These calculated values have been blurred a little, so none is exact

{"formula": "diamond cubic Si", "sg": "Fd-3m", "case": "Te on Si's site next to Zn on Si's site", "xc": "approximate HSE06 hybrid DFT", "binding energy (> 0 is attractive) for E_F = E_v + E_g/2 [eV]": 2.2}
{"formula": "monoclinic hafnium oxide", "case": "Ta dopant on a Hf site complexed with H at an interstitial site (Ta(Hf)–H(i))", "xc": "approximate HSE06 hybrid DFT", "charge-state transition level (2-/-) referenced to the VBM [eV]": 5.79}